Machine-learning estimates for real and hypothetical materials

[ML-r2SCAN meta-GGA] Ni3LiN (Pm-3m): compression modulus = 176 GPa